Crystal & Symmetry & Theory & Direct absorption edge (α = 10 μm⁻¹) [eV] \\
\hline
TaV5Hg2O15 & P1 & ML-r2SCAN shifted to the HSE06 gap & 2.6 \\
SrAs$_2$O$_6$ & C2/c & ML-r2SCAN shifted to the HSE06 gap & 6.3 \\
Sr$_3$In$_2$As$_4$ & Pnnm & ML-r2SCAN+rVV10 shifted to the HSE06 gap & 2.1 \\
Pd4Pt3S14 & P21212 & ML-r2SCAN+rVV10 shifted to the HSE06 gap & 1.9 \\